Machine-learning estimates, not calculations

ML-estimated r2SCAN+rVV10 run on Bi4O7(010)/Rb2Se3(110) finished: ideal work of separation = 0.66 J m⁻²
ML-estimated r2SCAN+rVV10 run on I4/mmm Y2BiO2(103) on P-62m SrP(10-10) (remark: this method failed a lab check: work of separation) finished: ideal work of separation = 1.05 J m⁻²
ML-estimated r2SCAN+rVV10 run on DyH2(110)/NaI(110) (remark: this method failed a lab check: work of separation) finished: ideal work of separation = 0.45 J m⁻²
ML-estimated r2SCAN+rVV10 run on F-43m GaAs(100) on I-42d ZnSnSb2(100) finished: ideal work of separation = 1.45 J m⁻²